## rhombohedral LaSb5O12(10-14) covered by cubic Ar(110)
ML-r2SCAN+rVV10 with HSE06 band edges results
valence band offset of Ar with respect to LaSb5O12: -3.73 eV

## cubic BaO(100) covered by orthorhombic perovskite NaMgF3(101)
ML-r2SCAN+rVV10 with HSE06 band edges results
valence band offset of NaMgF3 with respect to BaO: -4.45 eV